Predictions of a model fitted to DFT for known or invented materials (not first-principles results)

[ML-DFT-r2SCAN] HfRhAg4 (C2/m): N(EF) including spin-orbit coupling = 0.407 per eV per atom